Surrogate-model predictions

crystal, method, remark, result
Fe(110) on AlPO4(10−12) (berlinite structure), ML-r²SCAN+rVV10, this method failed a lab check: a work of adhesion's change between two substrates, work of separation (WoS) 1.43 J/m^2
TaN-terminated ε-Fe2N-type Ta2N (10−11) covered by Pd (001), ML-r²SCAN+rVV10, "this method has passed no lab check, and failed one on pairs that react", work of separation (WoS) 3.76 J/m^2
fcc Au (100)/tetragonal CaMoO4 (001), ML-r²SCAN+rVV10, this method failed a lab check: work of separation, work of interfacial separation 0.53 J/m^2
P63/mmc Ho(10-10) on Pm-3m NbIr3(100), ML-r²SCAN+rVV10, -, work of interfacial separation 4.98 J/m^2